Calculated results with some random noise added

Crystal, Case, Functional, 3D migration energy barrier Em [eV]
wurtzite ZnO, "Br_i diffusion, singly negative", approximate r2SCAN, 1
garnet Y3Al5O12, "Mg_i diffusion, doubly positive", approximate r2SCAN, 1.14